Machine-learning estimates, not calculations

We ran ML-r²SCAN+rVV10 on the cubic Ge(110)/hexagonal InN(11-20) interface and found that its separation work is 1.8 J m⁻².